# Learned estimates of DFT results for real and hypothetical materials

Crystal  Symmetry  Theory  Remark  Result
amorphous Si91Ti9 oxynitride with 82% N  -  ML-r²SCAN  a learned potential made the glass  DC dielectric constant 9
tetragonal Os2Rh3  P-4c2, #116  ML-HSE06  -  E_form 0.0 eV/atom
NbCoTe2 in bilayer form  -  ML-r2SCAN+rVV10  this method failed a lab check  separation energy per unit area 0.37 J m⁻²
orthorhombic Nb4Zn(511) surface  Fmmm, #69  ML-r²SCAN  -  work function Φ 4.4 eV
amorphous Si64In13Ga23  -  ML-r2SCAN+rVV10  a learned potential made the glass  Young's modulus E 88 GPa
amorphous Hf71H29 at 2.464 g/cm³  -  ML-r2SCAN+rVV10  a learned potential made the glass  Young's modulus E 123 GPa
orthorhombic La2P2O(001) surface  Pmmn, #59  ML-r²SCAN  -  ionization energy 3.0 eV
monoclinic Pd2Mn3B4O11  P2/c, #13  ML-r²SCAN  -  effective mass of electrons 6 mₑ
stack with a mixed oxide of lanthanum (75%) and scandium (25%) between amorphous SiO2 and amorphous HfO2  -  ML-r²SCAN  a learned potential made the glass; this method failed a lab check; the HfO2 is largely crystalline  threshold voltage shift -0.54 V
CoTc–amorphous Al2O3 interface, with 2 interfacial O atoms per nm²  -  ML-r²SCAN  a learned potential made the glass  unrelaxed interfacial separation energy per unit area 1.9 J m⁻²
orthorhombic BaCa2Be2ZnSi3(010) surface  Cmcm, #63  ML-LDA  -  E_surf 0.9 J m⁻²
In0.4375Ga0.5625Sb/Al0.875Ga0.125Sb on InAs0.25P0.75(001)  -  ML-HSE06 + spin-orbit coupling  this method failed a lab check  conduction band offset Ec(Al0.875Ga0.125Sb) − Ec(In0.4375Ga0.5625Sb) 0.2 eV